ML-r²SCAN predicts that a film of Ta₃Nb on a-HfO₂, with 2 O/nm² at the interface (remark: a learned potential made the glass) has a work of separation with slabs frozen at the interface geometry of 3.39 J/m^2.

ML-r²SCAN predicts that a film of OsGa on a-Al₂O₃ (remark: a learned potential made the glass) has a work of separation with slabs frozen at the interface geometry of 0.85 J/m^2.

ML-r²SCAN predicts that La3Al on amorphous ZrO2 (remark: a learned potential made the glass) has a work of separation with slabs frozen at the interface geometry of 3.66 J/m^2.

ML-r²SCAN predicts that crystalline AuTc on amorphous Al2O3 (remark: a learned potential made the glass) has a work of separation with slabs frozen at the interface geometry of 1.09 J/m^2.

ML-r²SCAN gives a film of BaCo on a-HfSiO₄ (remark: a learned potential made the glass) a work of separation with slabs frozen at the interface geometry of 2.09 J/m^2.

ML-r²SCAN gives a film of W₃Ag on a-HfSiO₄ (remark: a learned potential made the glass) a work of separation with slabs frozen at the interface geometry of 0.89 J/m^2.

ML-r²SCAN gives a film of AlSr on a-ZrO₂ (remark: a learned potential made the glass) a work of separation with slabs frozen at the interface geometry of 2.40 J/m^2.

ML-r²SCAN predicts that a film of largely disordered CaHf on a-HfO₂ (remark: a learned potential made the glass) has a work of separation with slabs frozen at the interface geometry of 3.76 J/m^2.

ML-r²SCAN gives crystalline Zr3AlN4 on amorphous HfSiO4 with 2 O/nm² between them (remark: a learned potential made the glass) a work of separation with slabs frozen at the interface geometry of 2.79 J/m^2.

ML-r²SCAN predicts that a film of crystalline Pt₃Mo on a-HfO₂, with 4.5 O/nm² at the interface (remark: a learned potential made the glass) has a work of separation with slabs frozen at the interface geometry of 2.72 J/m^2.

ML-r²SCAN gives a film of crystalline Nb₃SnC₄ on a-HfO₂, with 4.5 O/nm² at the interface (remark: a learned potential made the glass) a work of separation with slabs frozen at the interface geometry of 2.80 J/m^2.

ML-r²SCAN predicts that a film of crystalline Tc₃Re on a-HfO₂, with 2 O/nm² at the interface (remark: a learned potential made the glass) has a work of separation with slabs frozen at the interface geometry of 2.23 J/m^2.

ML-r²SCAN predicts that a film of crystalline TiZrC₂ on a-ZrO₂, with 7 O/nm² at the interface (remark: a learned potential made the glass) has a work of separation with slabs frozen at the interface geometry of 3.27 J/m^2.

ML-r²SCAN gives ZrRu on amorphous HfSiO4 (remark: a learned potential made the glass) a work of separation with slabs frozen at the interface geometry of 2.30 J/m^2.

ML-r²SCAN predicts that a film of La₃Sn on a-Al₂O₃ (remark: a learned potential made the glass) has a work of separation with slabs frozen at the interface geometry of 2.78 J/m^2.

ML-r²SCAN predicts that a film of crystalline Ta₃Pd on a-ZrO₂ (remark: a learned potential made the glass) has a work of separation with slabs frozen at the interface geometry of 3.62 J/m^2.

ML-r²SCAN gives a film of Sr₃Si on a-ZrO₂ (remark: a learned potential made the glass) a work of separation with slabs frozen at the interface geometry of 2.99 J/m^2.

ML-r²SCAN gives a film of crystalline Ti₃HfN₄ on a-HfO₂, with 2 O/nm² at the interface (remark: a learned potential made the glass) a work of separation with slabs frozen at the interface geometry of 3.53 J/m^2.

ML-r²SCAN gives Ga3Si on amorphous HfO2 (remark: a learned potential made the glass) a work of separation with slabs frozen at the interface geometry of 1.13 J/m^2.

ML-r²SCAN gives a film of crystalline Rh₃SrC₄ on a-ZrO₂, with 7 O/nm² at the interface (remark: a learned potential made the glass) a work of separation with slabs frozen at the interface geometry of 2.93 J/m^2.

ML-r²SCAN predicts that a film of La₃Si on a-HfO₂, with 7 O/nm² at the interface (remark: a learned potential made the glass) has a work of separation with slabs frozen at the interface geometry of 3.38 J/m^2.

ML-r²SCAN predicts that a film of crystalline ScWN₂ on a-HfO₂ (remark: a learned potential made the glass) has a work of separation with slabs frozen at the interface geometry of 2.40 J/m^2.

ML-r²SCAN predicts that a film of Ga₃Zr on a-Al₂O₃ (remark: a learned potential made the glass) has a work of separation with slabs frozen at the interface geometry of 0.84 J/m^2.

ML-r²SCAN predicts that a film of crystalline Mo₃TaC₄ on a-HfO₂ (remark: a learned potential made the glass) has a work of separation with slabs frozen at the interface geometry of 1.53 J/m^2.